Surrogate-model predictions

β-Ga2O3 (C2/m), Si on Ga's site next to W on Ga's site by surrogate HSE06 → defect-pair binding energy for Si_Ga(+1) + W_Ga(+2) → Si_Ga–W_Ga(+3) -0.6 eV
CdTe, Br in interstitial configuration in the +1 charge state, zinc-blende by surrogate r2SCAN → migration barrier 0.62 eV
tetragonal SrTiO3, Hf replacing a Sr atom next to the Ti vacancy by surrogate HSE06 (remark: shallow levels aren't counted) → ε(+2/-2) above the valence band maximum 1.15 eV
alpha-Al2O3 (R-3c), Ca_Al-Li_Al pair by ML-predicted HSE06 → binding energy of the pair in charge state -3 -0.82 eV
SiC, Mn_Si–V_Si pair, q = +2, 4H by surrogate HSE06 → migration energy 5.52 eV
CaF2 (Fm-3m), nearest-neighbor pair of a Mn_i interstitial and Sc in place of one Ca atom by ML-estimated HSE06 (remark: shallow levels aren't counted) → transition level below conduction band (+1/0) 1.93 eV
zinc-blende GaAs (F-43m), As_Ga-Ba_Ga pair by ML-estimated HSE06 → binding energy (positive if they attract) (Fermi level at the valence band's top) 0.38 eV
rutile TiO2, nearest-neighbor pair of a N_i interstitial and a Sb_Ti substitution by ML-estimated HSE06 → complex binding energy, Sb_Ti(+1) + N_i(0) → Sb_Ti–N_i(+1) -0.03 eV
wurtzite ZnO (P63mc), Ag substituting for Zn with a vacant Zn site as its nearest neighbour by surrogate HSE06 (remark: shallow levels aren't counted) → ε(-2/-3) − E_V 2.46 eV
3C-GaP, silicon replacing a gallium atom beside an In_Ga substitution by surrogate HSE06 → Fermi-level-dependent binding energy at the conduction band's bottom 0.05 eV
quartz (SiO2) (P3221), interstitial Cu next to interstitial K by estimated HSE06 (remark: shallow levels aren't counted) → transition level above valence band (+2/0) 4.43 eV
MgO (Fm-3m), interstitial N immediately neighbouring Sc occupying one Mg site by ML-estimated HSE06 → binding energy at E_F = the valence band's top -1.22 eV
WSe2, Ni(i) in the +1 charge state, bulk 2H by ML-HSE06 → migration energy 0.82 eV
zinc-blende ZnS, B_Zn-Cl_S complex by ML-predicted HSE06 → binding energy (positive if they attract) (B_Zn(+1) + Cl_S(+1) → B_Zn–Cl_S(+2)) -0.36 eV
monoclinic HfO2 (P21/c), Ag on Hf's site next to Mg on Hf's site by estimated HSE06 (remark: shallow levels aren't counted) → transition level below conduction band (-3/-4) 3.3 eV
cuprite Cu2O, Cl_O-Cl_i pair by ML-HSE06 (remark: shallow levels aren't counted) → +2/+1 transition level relative to the CBM (downward) 1.86 eV